# Learned estimates of DFT results for materials that may not exist (not first-principles results)

NdOCl(001) [P4/nmm] on Ba3V2O8(01-12) [R-3m], lattice match 2 by ML-r2SCAN+rVV10 with HSE06 band edges (remark: 4f levels left out) => valence offset (film less substrate) -0.1 eV